Approximate values from a learned model for possibly hypothetical materials

We ran ML-HSE06 on a learned potential's paths on barium vacancy diffusion in Ba2Y2O5 (space group P2_1/c, monoclinic) (ion charge: 2, path: the easiest) and found that its migration barrier is 1.04 eV. We ran ML-r²SCAN+rVV10 on a learned potential's paths on Ce migration by the vacancy mechanism in Na2CeAcSe4 (space group P2/m) (charge: 1, path: the easiest) and found that its migration barrier is 2.04 eV. We ran ML-r²SCAN+rVV10 on a learned potential's paths on interstitial cadmium diffusion in Cd4GeSe6 (space group Cc, monoclinic) (ion charge: 1, path: the easiest) and found that its migration barrier is 0.52 eV. When molybdenum vacancy diffusion in Mo3Sn (space group Pm-3n, cubic) (path: the easiest) is calculated with ML-r²SCAN on a learned potential's paths, the migration barrier is 1.67 eV. We ran ML-r²SCAN+U on a learned potential's paths on interstitial scandium diffusion in Sn2Sc2O7 (space group P6_3mc, hexagonal) (ion charge: 3, path: the easiest) and found that its migration barrier is 2.01 eV. We ran ML-r²SCAN on a learned potential's paths on F migration by the vacancy mechanism in Mg2Mn2OTe2F2 (space group Pm) (charge: -1, path: the easiest) and found that its migration barrier is 0.85 eV. When oxygen vacancy diffusion in K2UO4 (space group I4/mmm, tetragonal) (ion charge: -2, path: the easiest) is calculated with ML-HSE06 on a learned potential's paths, the migration barrier is 0.58 eV. When Mg migration by the interstitial mechanism in Mg2Al6Te2As3P3 (space group Pmn21) (charge: 3, path: the easiest) is calculated with ML-HSE06 on a learned potential's paths, the migration barrier is 0.60 eV. When oxygen vacancy diffusion in HfTiO4 (space group P-4m2, tetragonal) (ion charge: -2, path: the easiest) is calculated with ML-r²SCAN on a learned potential's paths, the migration barrier is 0.50 eV. When Gd migration by the vacancy mechanism in GdTiO3 (space group Pnma) (charge: 3, path: the easiest) is calculated with ML-HSE06 on a learned potential's paths, the migration barrier is 2.90 eV. When silver vacancy diffusion in AgHg2AlSe4 (space group I-42m, tetragonal) (ion charge: 1, path: the easiest) is calculated with ML-HSE06 on a learned potential's paths, the migration barrier is 0.80 eV. We ran ML-r²SCAN on a learned potential's paths on interstitial oxygen diffusion in CsW2O6 (space group Fd-3m, cubic) (path: the easiest) and found that its migration barrier is 0.88 eV. We ran ML-r²SCAN on a learned potential's paths on selenium vacancy diffusion in Se2Au3GaGe4 (space group P-4m2, tetragonal) (path: the easiest) and found that its migration barrier is 1.23 eV. When interstitial arsenic diffusion in AgNiO(AsO4) (space group P-1, triclinic) (ion charge: 2, path: the easiest) is calculated with ML-r²SCAN+U on a learned potential's paths, the migration barrier is 0.96 eV. We ran ML-HSE06 on a learned potential's paths on silver vacancy diffusion in Th4H12AgNTe5 (space group Cc, monoclinic) (ion charge: 1, path: the easiest) and found that its migration barrier is 0.65 eV. We ran ML-r²SCAN on a learned potential's paths on phosphorus vacancy diffusion in Na5P3O10 (space group C2/c, monoclinic) (ion charge: 2, path: the easiest) and found that its migration barrier is 1.64 eV.